Estimates from a network trained on simulations for materials that may not exist.

Calculations on cubic Ho3Th2Pa3O16 (holmium thorium protactinium oxide) in No. 229 with ML-HSE06 (remark: 4f levels left out) yield a predicted band-gap energy of 4.47 eV. With ML-r²SCAN+U+rVV10, we obtain for tetragonal Ta3Pt2O9 (tantalum platinum oxide) in No. 100 (remark: without LO-TO splitting) an ω_max(Γ) of 865 cm⁻¹. With ML-r²SCAN+rVV10, we obtain for YF3 (010) (β-YF3 structure) with a Pb (001) overlayer (remark: this method failed a lab check) a W_sep of 0.25 J/m^2. With ML-r²SCAN+rVV10 with HSE06 band edges, we obtain for P63/mmc Re(0001) on F-43m GaSb(110) (remark: this method failed a lab check) a Schottky barrier Φ_n of 0.26 eV. Calculations on a (131)-oriented surface of monoclinic Nd6Se5 (neodymium selenide) in No. 12 with ML-r2SCAN yield a WF of 2.55 eV. Calculations on a neutral O vacancy in Gd8BiAs2IO16 in P2 (O-rich) with ML-r2SCAN yield an E_f of 3.98 eV. Calculations on a native Zn interstitial in rhombohedral ZnSnSe3 (zinc tin selenide) in No. 161 with ML-HSE06 (remark: further charges may be stable) yield a transition level ε(1+/0) measured from the VBM of 0.81 eV. Calculations on Ge on Al's site in RbAlGeS3 in P21/m (in the growth that favours it most) with ML-r²SCAN with HSE06 band edges (remark: further charges may be stable) yield a formation energy with the Fermi level at midgap of 0.58 eV. Calculations on monoclinic Cs2LiPaSe4 (cesium lithium protactinium selenide) in No. 10 with ML-r²SCAN+rVV10 yield an effective mass of holes of 1.24 m0. Calculations on rhombohedral PbGeTe2 in No. 160 with ML-r²SCAN and r²SCAN+rVV10 yield a static dielectric constant κ of 69. Calculations on a Te substitutional on P in cubic Ga11As6P5 in No. 216 with an ML model of the study of a defect (r²SCAN, against HSE06's band edges) (remark: further charges may be stable) yield a defect formation energy for a midgap Fermi level, minimized over the allowed atomic chemical potentials of 0.71 eV. Calculations on (Ti,La)O_x-inserted amorphous SiO2/HfO2 (inserted cations: 75% Ti, 25% La) with ML-r2SCAN (remark: a learned potential made the glass; this method failed a lab check; the HfO2 is largely crystalline) yield a V_th shift of -0.219 V. With ML-HSE06+SOC, we obtain for GaAs0.5P0.5/In0.125Al0.25Ga0.625P on GaP(001) (remark: this method failed a lab check) a conduction band step from GaAs0.5P0.5 to In0.125Al0.25Ga0.625P of -0.18 eV. With ML-BEEF-vdW, on RPBE's structures, we obtain for a (110)-oriented surface of orthorhombic Bi4Pt4SeS3 in No. 47 an adsorption energy ΔE_H calculated with the BEEF-vdW functional of -0.27 eV. Calculations on a (0001)-oriented surface of trigonal Hf2PNSe in No. 164 with ML-r2SCAN yield an adsorption energy E_ads of H at the r2SCAN level of 0.88 eV. Calculations on the (116) surface of Sr2Pd2Pt2Ge3 in I-4m2 with an ML model of the study of adsorption in HSE06 (starting from r²SCAN's structures) yield an O adsorption energy (HSE06) of -0.06 eV. With ML-r2SCAN, we obtain for Ta6VMo10 in R-3m a ΔH_f of -0.15 eV per atom. Calculations on tetragonal CsSc3Ru2Ga intermetallic in No. 139 with ML-r2SCAN yield a shear modulus G of 19.6 GPa. With ML-r²SCAN+rVV10, we obtain for a dilute Ru solute in Bi in R-3m a heat of solution ΔH_sol from the pure element of 2.42 eV. Calculations on a Li substitutional on Be in triclinic Cd15Be4InS20 (cadmium beryllium indium sulfide) in No. 1 (optimal growth conditions for forming the defect) with ML-r²SCAN+rVV10 with HSE06 band edges (remark: further charges may be stable) yield a formation energy with the Fermi level at midgap of 0.07 eV. Calculations on amorphous Ge16As4S80 with an ML model of a learned potential yield a specific mass of 2.28 g cm⁻³. With ML-r2SCAN, we obtain for a (331)-oriented surface of cubic CaLaGe2Mo2N in No. 216 a surface energy γ of 1.17 J/m^2. Calculations on amorphous Ca–B alloy (81 at.% Ca and 19 at.% B) with ML-r2SCAN (remark: a learned potential made the glass) yield an energy of formation of -0.01 eV per atom. With ML-r2SCAN, we obtain for CuAg5Sb in P4/mmm a ΔH_f of 0.09 eV per atom.